Rough figures, taken from calculations and perturbed at random

approximate HSE run on diamond cubic Si, Pt at a substitutional site finished: transition level ε(0/-) measured from the VBM = 0.48 eV
approximate HSE run on monoclinic ZrO2 (P21/c), C on O's site next to Ca on Zr's site (remark: the host may rearrange around C_O–Ca_Zr(+2); the host may rearrange around C_O–Ca_Zr(+1)) finished: transition level ε(2+/+) measured from the VBM = 3.19 eV
approximate HSE run on rutile (TiO2), pair made of F substituting for O and F substituting for O (remark: sensitive to the host's soft mode) finished: transition level ε(2+/0) measured from the VBM = 3.59 eV
approximate HSE run on rutile SnO2 (P42/mnm), C on O's site (remark: C_O(+6) may not be converged; C_O(+4) may not be converged; the host may rearrange around C_O(+4); the host may rearrange around C_O(+6)) finished: transition level ε(6+/4+) measured from the VBM = 1.32 eV